BaTiO3/LaGa0.5Sc0.5O3 on SrTiO3(001) / an ML model of a dielectric-dependent hybrid + SOC (remark: this method failed a lab check) / electron barrier from the first layer into the second: 3.14 eV
amorphous Cu51Si49 oxynitride with 50% N / ML-r²SCAN (remark: a learned potential made the glass) / static dielectric constant: 9.7
SrNaBrCl$_{4}$ (Pnma, no. 62) / ML-HSEsol / predicted band gap: 3.60 eV
C2/m HgCdO2(100) on C2/c ZrMo2O8(001) / ML-r2SCAN+rVV10 with HSE06 band edges / valence offset (film less substrate): 1.56 eV
AlZnSbSe (R3m, no. 160), Al-site Si / ML-DD-RSH-CAM (remark: further charges may be stable) / transition level above valence band (0/-1): 1.63 eV
NbO on ZnO(0001) / ML-r2SCAN with HSE06 band edges (remark: this method failed a lab check) / electron barrier: -0.54 eV
YPr$_{2}$H$_{3}$O$_{3}$(010) surface (Imm2, no. 44) / ML-r²SCAN (remark: 4f levels left out) / ionization energy: 5.27 eV
HfSiS contact to monolayer SnS / ML-r2SCAN+rVV10 with HSE06 band edges (remark: this method failed a lab check) / electron barrier: 1.60 eV
NiCs$_{4}$P$_{2}$S$_{8}$ (P$\bar{1}$, no. 2) / ML-r2SCAN+rVV10 / hole mass: 12.4 m_e
RbCaF$_{3}$(100)/ScAlN$_{2}$(110) [wurtzite (10-10)] interface / ML-r2SCAN+rVV10 (remark: this method failed a lab check) / work of separation: 1.41 J/m²
LaGa$_{x}$Sc$_{1-x}$O$_{3}$ (x = 0.75)/K$_{x}$Ag$_{1-x}$TaO$_{3}$ (x = 0.5), (001) orientation, at the in-plane lattice constant of K$_{0.5}$Na$_{0.5}$TaO$_{3}$ / an ML model of a dielectric-dependent hybrid + SOC (remark: this method failed a lab check) / electron barrier from the first layer into the second: -2.68 eV
MgZr on amorphous ZrO2 / ML-r²SCAN (remark: a learned potential made the glass) / unrelaxed work of separation: 2.48 J/m²
BaMg2Si (P4/nmm) / ML-r²SCAN / formation energy: -0.29 eV per atom
Sc3GaTe6 (Cmc21), interstitial H, in the growth that favours it most / ML-r2SCAN+rVV10 with HSE06 band edges (remark: further charges may be stable) / formation energy with Fermi level in mid gap: 1.52 eV
Sr3AlSn7Pd26 (P-1) / ML-r²SCAN / shear modulus: 35.3 GPa
amorphous Si-La-B-O (cation ratio Si:La:B = 41:38:21) / ML-r2SCAN+rVV10 (remark: a learned potential made the glass) / density: 4.17 g/cm³
KSnF3 (P212121) / ML-r²SCAN / electronic permittivity by r2SCAN: 2.63
Al$_{4}$Ta$_{4}$Sr$_{2}$P$_{3}$ (P$\bar{4}$2m, no. 111) / ML-r²SCAN / bulk modulus: 98 GPa
ε-GaSe(0001) with a CsCl(100) overlayer / ML-r2SCAN+rVV10 with HSE06 band edges / valence offset (film less substrate): -1.52 eV
AlHg$_{2}$LiTe$_{4}$ (I$\bar{4}$2m, no. 121) / ML-r²SCAN / bulk modulus: 36.2 GPa
Zn$_{3}$Cu$_{4}$Ti(112) surface (P4/mmm, no. 123) / ML-r²SCAN / work function: 4.53 eV
In7Fe4Si2Mo2C2 (P4mm), (111) surface / ML-r²SCAN / adsorption energy of NH3 by r2SCAN: -0.90 eV
GaCeSi$_{2}$ (P$\bar{3}$1m, no. 162) / ML-r²SCAN / plasma frequency: 2.83 eV
Ag(001) on a wurtzite-type BeO(11$\bar{2}$0) substrate / ML-r2SCAN+rVV10 with HSE06 band edges / electron barrier: 4.81 eV